Rough figures, taken from calculations and perturbed at random

compound, symmetry, system, theory, migration barrier (in all three dimensions) [eV]
GaSb, F-43m, "Cu migration by the interstitial mechanism, zinc-blende, charge +1", approximate r2SCAN, 0.27